Task: estimate the ML-r²SCAN result for SrCaGa4Ge2O12 in C2/c, monoclinic.
Answer: ε(0) 9.8

Task: estimate the ML-r²SCAN result for Y2Sc2Te2SN2 in P31m, trigonal.
Answer: ε(0) 20.7